Output of a DFT surrogate for real and hypothetical materials (not calculations):

We ran ML-r²SCAN + SOC on triclinic ZnBiGaSe2S2 [P1, no. 1] and found that its valence-band spin splitting is 25.46 meV.

We ran ML-r²SCAN + SOC on monoclinic Ba4Sr(CN2)4F2 [P2_1/c, no. 14] and found that its valence-band spin splitting is 0.00 meV.